Estimates, from a fitted model

For each compound: ML-estimated static permittivity; ML-estimated total thermal conductivity [W/(m K)]; ML-estimated energy gap [eV]
Er$_2$SeO$_6$ = 12.3 3.5 4.76
Ca$_3$Al$_2$H$_{12}$S$_{12}$ = 8.3 1.3 3.97
CeCa$_4$B$_3$O$_{10}$ = 10.4 2.6 4.53
EuTi$_{0.2}$Sn$_{0.8}$O$_3$ = 22.6 3.0 2.37
Zn$_2$Te$_{1.8}$Se$_{1.2}$O$_8$ = 13.9 1.2 3.89
Sr$_2$ZrPtO$_6$ = 21.8 4.1 2.52
Tm$_2$O$_2$(SiN$_2$) = 12.5 4.7 4.19
RbNb$_{0.97}$Sb$_{0.03}$O$_3$ = 66 2.6 3.36
CrEuSe2O6 = 9.6 2.6 2.49
Cd$_{0.9}$Ca$_{0.1}$F$_2$ = 8.7 2.2 6.91
InGe$_8$NO$_8$ = 12.9 1.9 2.60
LiSrZrP$_3$O$_{11}$ = 9.2 1.9 5.90
Y$_2$CuSi$_4$O$_{12}$ = 7.4 4.2 3.81
Ca$_2$Mn$_3$Si$_2$CO$_{11}$ = 10.4 2.1 4.87
LuBr3 = 6.7 1.5 5.25
NbO$_2$Cl = 22.6 3.8 3.03
Fe$_2$Te$_3$O$_8$ = 12.3 1.9 2.68
Sr$_2$Cu$_3$Br$_2$Se$_4$ = 11.4 0.9 1.38
Cr0.54V0.46O2 = 9.1 7.3 2.62
RbNdTa$_2$O$_7$ (space group Pmc2$_1$) = 43.0 1.3 3.96
Ca$_9$Sb$_4$H$_2$O$_2$ = 19.0 1.8 1.35
CaNd$_2$BeO$_5$ (space group Pnma) = 23.7 2.1 5.34
Ca2NiSi2O7 = 11.4 2.7 5.19
Mg$_3$Nb$_2$HgO$_9$ = 16.7 2.4 3.77
SbF$_5$ = 4.89 2.6 6.38
Rb$_3$Au$_2$Br$_9$ = 9.0 0.46 1.71
Na$_2$Sr$_7$Si$_4$Mo$_4$O$_{25}$ = 11.8 2.0 2.02
PbZr$_{0.8}$Ti$_{0.2}$O$_3$ = 111 1.3 3.70
Ba$_3$As$_3$ClO$_{10}$ = 9.3 1.8 4.87
LiAlCd$_2$O$_4$ = 8.9 6.4 3.50
TlP = 20.4 7.1 0.41
Na$_{0.11}$Ag$_{1.89}$MoO$_4$ = 9.6 0.8 3.27